Estimated by a model fitted to DFT

At the ML-predicted HSE06 level, a nearest-neighbor pair of Mg in place of one Al atom and Be substituting for Al in sapphire (Al2O3) shows a stabilization energy of the pair in Be_Al(+1) + Mg_Al(-1) → Be_Al–Mg_Al(0) of 0.75 eV.
According to ML-predicted HSE06, substitutional Mo on the Hf sublattice beside Fe on the Hf site in monoclinic HfO2 has an energy lowering upon pairing, Fe_Hf(-2) + Mo_Hf(-1) → Fe_Hf–Mo_Hf(-3) of -0.36 eV.
According to estimated HSE06, Sc at a site normally held by Ga immediately neighbouring Ti on the Ga sublattice in ZB GaAs has a binding energy (positive if they attract) (Sc_Ga(0) + Ti_Ga(0) → Sc_Ga–Ti_Ga(0)) of 0.04 eV.
At the surrogate HSE06 level, the Na_In-Ti_Zn complex in crystalline InGaZnO4, with Ga and Zn ordered in rows shows a neutral binding energy of 5.87 eV.
According to ML-estimated HSE06, La substituting for Ga as a nearest neighbour of interstitial Na in wurtzite GaN has a binding energy (positive if they attract) (between neutral defects) of 0.18 eV.
According to ML-HSE06, P substituting for Si paired with the Si vacancy in 4H-SiC has a neutral complex dissociation energy of 2.51 eV.
According to ML-predicted HSE06, the nearest-neighbour configuration of the Ca_Ge substitutional defect and one Sn atom in place of a host Ge atom in rutile GeO2 has a binding energy of the complex formed via Ca_Ge(-2) + Sn_Ge(0) → Ca_Ge–Sn_Ge(-2) of -0.07 eV.
According to ML-predicted HSE06, the Te_N-V_N complex in β-Si3N4 has a binding energy for E_F pinned at the conduction band's bottom of 1.69 eV.
According to ML-HSE06, substitutional Br on the O site in the first coordination shell of Mg on the Si sublattice in α-quartz SiO2 (P3221) has a Fermi-level-dependent binding energy at mid-gap of 3.39 eV.
At the ML-predicted HSE06 level, the Cl-on-O substitution adjacent to an interstitial Cr atom in monoclinic ZrO2 shows a binding energy in the neutral charge state of 0.64 eV.
According to ML-estimated HSE06, the Na interstitial and Cu at an interstitial site on neighbouring sites in monoclinic Ga2O3 has a pair binding energy for a Fermi level at the conduction band's bottom of 0.82 eV.
At the estimated HSE06 level, a nearest-neighbor pair of substitutional Li on the Cd sublattice and Ge at a Cd site in zinc-blende CdTe shows a binding energy (positive if they attract) (between neutral defects) of 0.97 eV.